Estimates, from a fitted model

For each compound: ML-estimated low-frequency dielectric constant; ML-estimated heat of formation [eV per atom]; ML-estimated ion-clamped dielectric constant
RbNb(PO<sub>4</sub>)<sub>2</sub> | 11.3, -2.6, 2.90
Ga0.95In0.05N | 10.0, -0.68, 5.1
Ta3Cl7 | 7.0, -1.4, 6.4
Sm<sub>2</sub>MnFeO<sub>6</sub> | 21.4, -2.9, 5.5
LiLaO2 | 25.5, -3.1, 4.07
K<sub>6</sub>Ti<sub>2</sub>S<sub>0.36</sub>Se<sub>5.64</sub>O | 7.8, -1.6, 3.69
Sr<sub>17</sub>Nd<sub>16</sub>Zn<sub>8</sub>Ir<sub>4</sub>O<sub>57</sub> | 18.7, -2.9, 4.30
LiPH<sub>2</sub>Se<sub>4</sub> | 7.4, -0.36, 4.70
Cs0.25Rb0.75GdMo2O8 | 9.8, -2.5, 3.62
CdP<sub>4</sub>O<sub>11</sub> | 5.8, -2.3, 2.56
Ge<sub>3</sub>Bi<sub>2</sub>Se<sub>9</sub> (#176) | 16.9, -0.33, 9.7
Rb3GaO3 (C2/m) | 8.7, -1.8, 2.79
Ba<sub>3</sub>WN<sub>4</sub> | 16.7, -1.1, 5.4
Ce<sub>2</sub>GaN<sub>3</sub> (#15) | 27.7, -1.5, 8.1
Rb<sub>2</sub>CaV<sub>4</sub>O<sub>12</sub> | 9.4, -2.6, 3.29
BaSiGeH<sub>6</sub>O<sub>8</sub> | 7.3, -1.9, 2.64
Al<sub>0.94</sub>Fe<sub>0.06</sub>N | 10.1, -1.6, 4.23
Gd<sub>5</sub>Al<sub>2</sub>AuO<sub>12</sub> | 15.0, -3.3, 4.22
SrHg<sub>2</sub>AgPO<sub>6</sub> | 11.7, -1.7, 3.87
CuI<sub>2</sub> | 7.9, -0.23, 6.9
KSr<sub>4</sub>B<sub>3</sub>O<sub>8.97</sub>S<sub>0.03</sub> | 9.4, -3.0, 2.81
Y2C3S8.25Se0.75 | 8.5, -0.77, 4.85
Ca2GeAs2 | 18.2, -1.0, 11.2
Sr<sub>2</sub>Co<sub>2</sub>TePt<sub>2</sub>O<sub>7</sub> | 12.5, -1.7, 5.7
Ba2Ce0.018Dy0.95NbIn0.05O6.04 | 40.0, -3.4, 4.48
Mg<sub>2</sub>H<sub>9</sub>C<sub>2</sub>N<sub>3</sub>O<sub>6</sub> | 4.53, -1.2, 2.25
Na<sub>5</sub>AuO<sub>4</sub> | 8.7, -1.3, 3.31
Sr2CaGe2O7 | 10.4, -2.8, 2.96
EuSr<sub>4</sub>B<sub>3</sub>O<sub>10</sub> | 10.6, -3.2, 3.06
ZnCr<sub>3</sub>SiP<sub>8</sub> | 17.6, -0.41, 14.3
Sr<sub>2</sub>GaAsO<sub>6</sub> | 16.8, -2.6, 3.79
Eu<sub>2</sub>ScTaO<sub>6</sub> | 24.1, -3.5, 4.79